Estimates for ideal, clean interfaces

crystal  theory  remark  work of separation [J/m²]
trigonal titanium diselenide (0001)/orthorhombic potassium aurate (011) interface  ML-predicted r2SCAN+rVV10  this method failed a lab check: work of separation  0.39
tetragonal NbPd3(001)/cubic indium monotelluride (100) interface  ML-predicted r2SCAN+rVV10  -  2.13
cubic aluminum arsenide (111)A/trigonal SrZn2P2(0001) interface  ML-predicted r2SCAN+rVV10  -  1.33
rhombohedral RbTmS2(10-11)/cubic magnesium selenide (100) interface  ML-predicted r2SCAN+rVV10  -  0.34